Surrogate-model predictions

Task: estimate the ML-predicted r²SCAN+rVV10 result for tetragonal NbRu(101)/monoclinic Pt3Si(11-1).
Answer: ideal work of separation 4.41 J m⁻²

Task: estimate the ML-predicted r²SCAN+rVV10 result for P6/mmm ZrB2(11-20) on R-3m RbLaS2(10-14) (remark: this method failed a lab check: work of separation).
Answer: ideal work of separation 1.07 J m⁻²

Q: What does ML-predicted r²SCAN+rVV10 give for hexagonal AlN(10-10)/trigonal CdAs2O6(10-12)?
A: The ideal work of separation is 2.07 J m⁻².

Task: estimate the ML-predicted r²SCAN+rVV10 result for orthorhombic Ag2BaSnSe4(001)/vacancy-ordered double perovskite Cs2ZrCl6(110).
Answer: ideal work of separation 0.17 J m⁻²

Task: estimate the ML-predicted r²SCAN+rVV10 result for tetragonal MoO2(100)/hexagonal LaCu2(0001).
Answer: ideal work of separation 2.54 J m⁻²

Task: estimate the ML-predicted r²SCAN+rVV10 result for P4/mmm NbIr(100) on P-3m1 TiSe2(0001).
Answer: ideal work of separation 2.26 J m⁻²

Q: What does ML-predicted r²SCAN+rVV10 give for orthorhombic IrGe(001)/orthorhombic Rh2O3(100) (remark: this method failed a lab check: work of separation)?
A: The ideal work of separation is 2.2 J m⁻².

Q: What does ML-predicted r²SCAN+rVV10 give for hexagonal TlInS2(0001)/tetragonal MnF2(100)?
A: The ideal work of separation is 0.24 J m⁻².

Q: What does ML-predicted r²SCAN+rVV10 give for hexagonal MoC(10-10)/tetragonal CuGaTe2(110) (remark: this method failed a lab check: work of separation)?
A: The ideal work of separation is 1.37 J m⁻².

Task: estimate the ML-predicted r²SCAN+rVV10 result for P-3m1 Ta2C(0001) on Pm-3m HoHg(111).
Answer: ideal work of separation 3.33 J m⁻²

Task: estimate the ML-predicted r²SCAN+rVV10 result for body-centered cubic Ta(110)/spinel ZnCr2O4(100) (remark: this method failed a lab check: work of separation).
Answer: ideal work of separation 3.63 J m⁻²

Task: estimate the ML-predicted r²SCAN+rVV10 result for pyrite CuS2(110)/cubic SrZrO3(110) (remark: this method failed a lab check: work of separation).
Answer: ideal work of separation 1.33 J m⁻²